To the reader: each result here is what a machine-learned model estimates the named functional would give, not a calculation or measurement. Some random noise has been added.

If you need the interfacial dopant segregation energy for Sb occupying one Si site in the interfacial region of Hf5Sn3/SiGe (001) (remark: an idealized interface), estimated r²SCAN gives -1.3 eV.
Going by estimated r²SCAN, the segregation energy (dopant energy at the best interface site minus that inside the semiconductor) for the Pt7Cu/Si (110) heterointerface hosting a single Li interstitial (remark: an idealized interface) should be -1.2 eV.
As for an extra Sc atom between lattice sites sitting between the ZrOs film and the Si (001) surface (remark: an idealized interface), the segregation energy per dopant atom with estimated r²SCAN comes out at about -2.4 eV.
In estimated r²SCAN, the minimum segregation energy (interface minus semiconductor interior, at the most favourable site) associated with one Ta atom in an interstitial position located at the Si (110)/ScGe boundary (remark: an idealized interface) is about -2.9 eV.
We consider Bi at a site normally held by Si at the interface between Cr and Si (111) (remark: an idealized interface), for which the estimated r²SCAN bulk-to-interface transfer energy (dopant energy at the best interface site minus that in the semiconductor) is -1.0 eV.
Note on substitutional Sn on the Si site where a-Ga2O3 meets Si3Ge (001) (remark: an idealized interface; a learned potential made the glass): best-site segregation energy (interface minus semiconductor interior) with estimated r²SCAN is about -0.1 eV.
Property: energy of segregation (dopant at the optimal interface site minus dopant in the semiconductor); system: one C atom in place of a host Si atom at the buried interface of alpha-FeSi2-covered SiGe (001) (remark: an idealized interface); estimated r²SCAN value: -0.1 eV.
Evaluating the bulk-to-interface transfer energy (dopant energy at the best interface site minus that in the semiconductor) for an interface between a-Y0.9Hf0.1O1.55 and SiGe3 (001) containing an interstitial Na atom (remark: an idealized interface; a learned potential made the glass) with estimated r²SCAN gives -3.0 eV.
Evaluating the dopant segregation energy for substitutional Be in the interfacial region of a-ZrO1.71N0.19/SiGe3 (001) (remark: an idealized interface; a learned potential made the glass) with estimated r²SCAN gives about -0.8 eV.
In estimated r²SCAN, the energy of segregation (dopant at the optimal interface site minus dopant in the semiconductor) associated with N at a site normally held by Ge at the interface that Ge (001) forms with Sc3Si5 (remark: an idealized interface) is -2.66 eV.
The entry for the Li_i defect at the interface that Si (111) forms with Lu3Si5 (remark: an idealized interface) records the estimated r²SCAN segregation energy (dopant energy at the best interface site minus that inside the semiconductor) as -0.29 eV.
